Approximate values from a learned model for materials that may not exist.

Pt2Si3S in P21; ML-r2SCAN+rVV10; incompressibility 159 GPa
triclinic niobium(V) oxide in No. 2; ML-DFT-r2SCAN; incompressibility 115 GPa
monoclinic FeSn3B2Se6S in No. 9; ML-DFT-r2SCAN; incompressibility 25.5 GPa
rhombohedral NaScTe2 in No. 166; ML-r2SCAN+rVV10; incompressibility 37.4 GPa
monoclinic AuCrTe4 in No. 14; ML-DFT-r2SCAN; incompressibility 52 GPa
cubic WReSi4 in No. 218; ML-DFT-r2SCAN; incompressibility 228 GPa
tetragonal LuScAs2 in No. 121; ML-DFT-r2SCAN; incompressibility 86 GPa
Pt2SiS4 in Pnma; ML-DFT-PBEsol; incompressibility 47.6 GPa
monoclinic Mg3PI3 in No. 6; ML-DFT-r2SCAN; incompressibility 19.5 GPa
monoclinic CaPt3O6 in No. 12; ML-DFT-r2SCAN; incompressibility 101 GPa
LiScZrS4 in Imma; ML-DFT-r2SCAN; incompressibility 58 GPa
monoclinic Ba2Pd3Si in No. 8; ML-DFT-r2SCAN; incompressibility 58 GPa